Estimates, from a fitted model

Columns: ML-estimated band gap [electron volts]; ML-estimated energy of formation [eV/at.]
Tl2HoP2S7 is 2.53 -0.83
Cs2DyCu2.85Ag0.15Te4 is 1.31 -0.90
RuS1.2Se0.8 is 1.18 -0.64
Cs3Sb1.8Bi0.2Cl9 is 2.87 -1.59
Bi4Ni3Zr3 is 0.06 -0.52
PbCu2Ba2S5 is 1.17 -1.17
Ga4S5 is 2.76 -0.99
CrSmSe3 is 0.66 -1.41
Ag3Cu9Cs2Ti3S15 is 1.67 -0.78
Bi7Cl11O5 is 3.19 -1.23
K2TiAg2Te4 is 1.26 -0.73
Tl0.75Ga0.8Sn0.25S2 is 2.45 -0.70
Br6Zn4Se is 3.91 -1.09
Sr3SiI2 is 1.24 -1.30
ErRbGeSe4 is 2.17 -1.29
LiSe is 1.48 -1.04
YbNb0.25Ta0.75O4 is 4.60 -3.49
ErNaS2O6 (Pnma) is 5.95 -2.24
CdVLiO4 (Cmcm) is 3.19 -2.18
V0.001Pb0.999O is 2.18 -1.14
MnCl1.8Br0.2 is 5.19 -1.55
Pb0.44Sn0.56Se is 0.21 -0.46
Si6Al2Zn3O18 is 7.42 -2.95
Ge0.21Fe0.79Se is 1.00 -0.38